Properties predicted by machine learning for real and hypothetical materials (not first-principles results)

Li2Nb3O6H (P-6m2), neutral Nb vacancy, Nb-rich by ML-r²SCAN => formation enthalpy 3.1 eV
Ca10As2Te7 (P21/c), neutral Te vacancy, Te-rich by ML-r²SCAN => formation enthalpy 4.4 eV
NiCo3Mn2Si3 (P63/mcm, no. 193), neutral Co vacancy, Co-rich conditions by ML-r²SCAN => formation enthalpy 0.8 eV
TaZrAlO6 (P42nm, no. 102), neutral O vacancy, O-rich conditions by ML-r²SCAN => formation enthalpy 6.6 eV
Mo3InN5 (P3m1, no. 156), neutral N vacancy, N-rich conditions by ML-r²SCAN => formation enthalpy 1.3 eV
Ba13B66 (Amm2, no. 38), neutral B vacancy, B-rich conditions by ML-r²SCAN => formation enthalpy 3.1 eV
BeRbAsO4 (I-4, no. 82), neutral O vacancy, O-rich conditions by ML-r²SCAN => formation enthalpy 2.9 eV
InCoHf2 (C2/m, no. 12), neutral Hf vacancy, Hf-rich conditions by ML-r²SCAN => formation enthalpy 2.6 eV
Na2KPO4 (Pna21, no. 33), neutral P vacancy, P-rich conditions by ML-r²SCAN => formation enthalpy 12.8 eV
CaNi2Ge3 (I4/mmm), neutral Ca vacancy, Ca-rich by ML-r²SCAN => formation enthalpy 3.3 eV
C39H31NO4S (P1, no. 1), neutral H vacancy, H-rich conditions by ML-r²SCAN => formation enthalpy 1.6 eV
TcHgAg2F8 (P2/m, no. 10), neutral Tc vacancy, Tc-rich conditions by ML-r²SCAN => formation enthalpy 8.9 eV
InSbS3 (Pnma, no. 62), neutral S vacancy, S-rich conditions by ML-r2SCAN+rVV10 => formation enthalpy 2.1 eV
Mn2SrS4 (Fdd2, no. 43), neutral S vacancy, S-rich conditions by ML-r2SCAN+rVV10 => formation enthalpy 1.5 eV
Ag2As3Se6 (C2/m), neutral Se vacancy, Se-rich by ML-r2SCAN+rVV10 => formation enthalpy 0.5 eV
AgRh2Zr2 (P4/mbm, no. 127), neutral Ag vacancy, Ag-rich conditions by ML-r²SCAN => formation enthalpy 1.3 eV
Al3Ga2Zr (C2/c, no. 15), neutral Zr vacancy, Zr-rich conditions by ML-r²SCAN => formation enthalpy 2.3 eV
Sn2GaLa6 (Pmm2, no. 25), neutral Ga vacancy, Ga-rich conditions by ML-r²SCAN => formation enthalpy 2.0 eV
CrF5 (chromium pentafluoride) (P212121, no. 19), neutral F vacancy, F-rich conditions by ML-r2SCAN+U => formation enthalpy 1.8 eV
Al16Fe9Pd34O6 (Pmm2), neutral Al vacancy, Al-rich by ML-r²SCAN => formation enthalpy 2.4 eV
Ni2La2O7 (Fd-3m, no. 227), neutral O vacancy, O-rich conditions by ML-r²SCAN => formation enthalpy 0.9 eV
Nb2ScGeC (Cmcm, no. 63), neutral C vacancy, C-rich conditions by ML-r²SCAN => formation enthalpy 2.4 eV
K2Sr8Te9 (R-3m), neutral Te vacancy, Te-rich by ML-r2SCAN+rVV10 => formation enthalpy 4.6 eV
TlRu2Ce2 (Cmmm, no. 65), neutral Ce vacancy, Ce-rich conditions by ML-r²SCAN => formation enthalpy 3.0 eV
Mn4MoTa (F-43m, no. 216), neutral Mn vacancy, Mn-rich conditions by ML-r²SCAN => formation enthalpy 2.2 eV
Ti4Na2O (Fd-3m), neutral Ti vacancy, Ti-rich by ML-r²SCAN => formation enthalpy 1.3 eV
Al2TeSe (P-6m2), neutral Se vacancy, Se-rich by ML-r2SCAN+rVV10 => formation enthalpy 3.8 eV
BiGaZr5 (I4/mmm, no. 139), neutral Zr vacancy, Zr-rich conditions by ML-r2SCAN+rVV10 => formation enthalpy 1.5 eV
Fe17Ba7SbN18 (P6/mmm, no. 191), neutral N vacancy, N-rich conditions by ML-r²SCAN => formation enthalpy 1.4 eV
In2RhRu2Hf (P4/mmm, no. 123), neutral Ru vacancy, Ru-rich conditions by ML-r²SCAN => formation enthalpy 0.8 eV
Ni2AlSi3 (C2221), neutral Al vacancy, Al-rich by ML-r²SCAN => formation enthalpy 2.2 eV
Ir5Y4La (P4/mmm, no. 123), neutral Y vacancy, Y-rich conditions by ML-r²SCAN => formation enthalpy 3.8 eV